Estimates, from a fitted model

Columns: ML-estimated band gap [eV]; ML-estimated mean atomic volume [Å³/atom]
In4S0.75Se2.25 = 0.72 26.8
KTbS4 = 2.42 23.7
Pr2Eu2Ag2SnSe8 = 1.61 26.2
Cs2ReSnBiO8 = 2.68 17.84
SrLi1.9Cu0.1GeS4 = 3.19 20.7
Cu1.93Zn0.98Si1.03Se3.68Ga0.32 = 2.03 21.0
Pr2Sn0.94Ba0.06S5 = 1.58 22.0
LiIBaO4 = 4.21 16.83
Sr0.73Al0.27FeO3 = 1.51 12.01
KSiTaS5 = 1.98 23.9
RbZn12Se10Cl5 = 2.71 24.2
Yb3ClO4 = 3.91 15.13
CuC2S3 = 2.27 18.80
Sc3GaCdS7 = 2.33 20.9
Ho2Ti1.92Zn0.08O7 = 3.62 11.64
Ge0.31Pb0.69Se = 0.36 27.3